Values estimated by a neural network for real and hypothetical materials:

ML-r2SCAN with HSE06 band edges run on KCdAs (Pbca), K on Cd's site, in the growth that favours it most (remark: further charges may be stable) finished: formation energy (E_F = E_g/2) = 0.9 eV
ML-r2SCAN with HSE06 band edges run on BaAl2O4 (P-31m), Al on Ba's site, in the growth that favours it most (remark: further charges may be stable) finished: formation energy (E_F = E_g/2) = 2.4 eV
ML-r2SCAN with HSE06 band edges run on AgZn2AlS4 (I-42m), Mg on Zn's site, in the growth that favours it most (remark: further charges may be stable) finished: formation energy (E_F = E_g/2) = 0.0 eV
ML-r2SCAN+rVV10 with HSE06 band edges run on rhombohedral AgYGe2Te4 (R3m, No. 160), V_Te defect, growth conditions giving the lowest defect formation energy (remark: further charges may be stable) finished: formation energy (E_F = E_g/2) = 2.1 eV
ML-r2SCAN+rVV10 with HSE06 band edges run on Li2SnTe2S (Cmc21), S on Te's site, in the growth that favours it most (remark: further charges may be stable) finished: formation energy (E_F = E_g/2) = 0.1 eV
ML-r2SCAN with HSE06 band edges run on tetragonal SnHfO4 (I41md, No. 109), V_O defect, growth conditions giving the lowest defect formation energy (remark: further charges may be stable) finished: formation energy (E_F = E_g/2) = 0.9 eV
ML-r2SCAN with HSE06 band edges run on monoclinic AuSbS2 (C2/c, No. 15), Au_i defect, growth conditions giving the lowest defect formation energy (remark: further charges may be stable) finished: formation energy (E_F = E_g/2) = 0.9 eV
ML-r2SCAN with HSE06 band edges run on triclinic BaCa2PoTePbF2 (P-1, No. 2), V_Ba defect, growth conditions giving the lowest defect formation energy (remark: further charges may be stable) finished: formation energy (E_F = E_g/2) = 0.6 eV
ML-r2SCAN+rVV10 with HSE06 band edges run on SnMg2Te3 (Cmc21), Mg on Sn's site, in the growth that favours it most (remark: further charges may be stable) finished: formation energy (E_F = E_g/2) = 0.2 eV
ML-r2SCAN with HSE06 band edges run on Bi2W2O9 (Pbcn), C on Bi's site, in the growth that favours it most (remark: further charges may be stable) finished: formation energy (E_F = E_g/2) = 1.8 eV
ML-r2SCAN with HSE06 band edges run on ZnAu2F8 (P21/c), Si on Zn's site, in the growth that favours it most (remark: further charges may be stable) finished: formation energy (E_F = E_g/2) = 2.8 eV
ML-r2SCAN with HSE06 band edges run on monoclinic Cr2Ag3O8 (P21/c, No. 14), V_Cr defect, growth conditions giving the lowest defect formation energy (remark: further charges may be stable) finished: formation energy (E_F = E_g/2) = 3.5 eV
ML-r2SCAN+rVV10 with HSE06 band edges run on tetragonal ordered Mg0.25Cd0.25Zn0.5Se (I-42m, No. 121), H_i defect, growth conditions giving the lowest defect formation energy (remark: further charges may be stable) finished: formation energy (E_F = E_g/2) = 1.8 eV
ML-r2SCAN+rVV10 with HSE06 band edges run on monoclinic CdNa2SiTe2Se2 (C2, No. 5), Se_Te defect, growth conditions giving the lowest defect formation energy (remark: further charges may be stable) finished: formation energy (E_F = E_g/2) = 0.0 eV
an ML model of the study of a defect (r2SCAN+rVV10, against HSE06's band edges) run on SiS2 (P-3m1), In on Si's site (remark: further charges may be stable) finished: E_form (mid-gap Fermi level, growth conditions favoring the defect) = 0.8 eV
an ML model of the study of a defect (r2SCAN, against HSE06's band edges) run on Cs2PdC2 (#164), Nd dopant on a Pd site (remark: further charges may be stable) finished: E_form (mid-gap Fermi level, growth conditions favoring the defect) = 3.3 eV
an ML model of the study of a defect (r2SCAN+rVV10, against HSE06's band edges) run on CdSb2 (I4122), interstitial H (remark: further charges may be stable) finished: E_form (mid-gap Fermi level, growth conditions favoring the defect) = 1.1 eV
ML-r2SCAN with HSE06 band edges run on monoclinic BaSiN2 (P21/c, No. 14), V_N defect, growth conditions giving the lowest defect formation energy (remark: further charges may be stable) finished: formation energy (E_F = E_g/2) = 1.4 eV
ML-r2SCAN+rVV10 with HSE06 band edges run on triclinic Sn2CaF6 (P-1, No. 2), Li_Ca defect, growth conditions giving the lowest defect formation energy (remark: further charges may be stable) finished: formation energy (E_F = E_g/2) = 0.5 eV
ML-r2SCAN+rVV10 with HSE06 band edges run on CsAgO (I4/mmm), Ba on Cs's site, in the growth that favours it most (remark: further charges may be stable) finished: formation energy (E_F = E_g/2) = 0.9 eV
ML-r2SCAN with HSE06 band edges run on Sr2In2O5 (C2/m), K on Sr's site, in the growth that favours it most (remark: further charges may be stable) finished: formation energy (E_F = E_g/2) = 0.6 eV
ML-r2SCAN with HSE06 band edges run on triclinic Ba8Al10O41B12 (P-1, No. 2), V_O defect, growth conditions giving the lowest defect formation energy (remark: further charges may be stable) finished: formation energy (E_F = E_g/2) = 1.8 eV
ML-r2SCAN with HSE06 band edges run on hexagonal silver indium oxide (P63/mmc, No. 194), V_O defect, growth conditions giving the lowest defect formation energy (remark: further charges may be stable) finished: formation energy (E_F = E_g/2) = 2.0 eV
ML-r2SCAN with HSE06 band edges run on triclinic HfMgGeO5 (P-1, No. 2), V_O defect, growth conditions giving the lowest defect formation energy (remark: further charges may be stable) finished: formation energy (E_F = E_g/2) = 1.2 eV